Estimated by a model fitted to DFT

crystal  space group  case  functional  remark  result
Sc2O3  Ia-3  As migration by the interstitial mechanism, bixbyite, charge -1  ML-predicted DFT-r2SCAN  -  migration barrier 1.18 eV
rutile GeO₂  P4₂/mnm  As_Ge-Liᵢ complex  estimated DFT-HSE06  -  binding energy Eb for (As_Ge–Liᵢ)²⁺ from As_Ge⁺ + Liᵢ⁺ (positive = bound) -0.31 eV
baddeleyite-type HfO₂  -  Ag_Hf-Ag_Hf complex  ML-estimated DFT-HSE06  shallow levels aren't counted  charge-state transition level (+/0) referenced to the VBM 0.38 eV
tetragonal SrTiO3  I4/mcm  Cl on O's site next to Si on Sr's site  ML-predicted DFT-HSE06  -  binding energy Eb for neutral defects (positive = bound) 0.28 eV